A machine-learned model estimated all of the following values to approximate the stated functional; they are not calculations or measurements. Some random noise has been added.

The ML-HSE06 value of the binding energy (energy released when two neutral defects form a neutral pair) for a pair of adjacent defects in bulk 2H-WS2 comprising an interstitial Zr atom and one Bi atom in place of a host W atom is about 1.8 eV.
Note that the ML-r2SCAN+rVV10 work of adhesion (energy per area to part the interface into relaxed surfaces, leaving the impurity where the energy is lower) for an interface holding Mn impurities at 4.8e14 cm⁻² between Ce(001) and Zr-ended aluminium diboride-type ZrB2(0001) (remark: this method has passed no lab check, and failed one on pairs that react) is 3.2 J/m².
Checked the ML-HSE06 total binding energy for a vacant site bordered by two Ga and two Zn in substitutional positions in germanium (remark: all defects neutral) and got about 2.81 eV.
The table lists the ML-r2SCAN interfacial dopant segregation energy for Mg substituting for Si where Tl (hcp) meets Si(001) (remark: an idealized interface) as -3.1 eV.
Our ML-r2SCAN estimate of the segregation energy (best interface site versus semiconductor bulk, negative values favour pile-up) for interstitial Ag at the Si(001) face beneath a layer of Yb (fcc) (remark: an idealized interface) is -3.58 eV.
With ML-HSE06, the defect-pair binding energy for the nearest-neighbour configuration of the H interstitial and Li substituting for Ga in In0.5Ga0.5As, with In and Ga in alternate (001) planes (the real alloy is mostly random) (remark: all defects neutral) is 1.8 eV.
The association energy (energy released on pairing, with all species neutral) for fluorite CaF2 with Br substituting for F sitting right next to Al substituting for Ca, according to ML-HSE06, is 1.29 eV.
For reference, the ML-r2SCAN+rVV10 work of separation after relaxation for the Cu(111)-on-FeSi-type RhSi(001) interface carrying Ti at a dose of 1.0e15 cm^-2 (remark: this method has passed no lab check, and failed one on pairs that react) is 3.3 J/m2.
If you need the work of adhesion (energy per area to part the interface into relaxed surfaces, leaving the impurity where the energy is lower) for RuAl(110) on VC(001) (rock salt structure) with 1.4e15 atoms/cm² of H trapped beneath the film (remark: this method has passed no lab check, and failed one on pairs that react), ML-r2SCAN+rVV10 gives about 0.9 J/m2.
The predicted binding energy (drop in energy from two distant neutral defects to one neutral pair) for a complex of F substituting for O and P at a site normally held by Ce at nearest-neighbour separation in CeO2, using ML-HSE06, is about 0.2 eV.
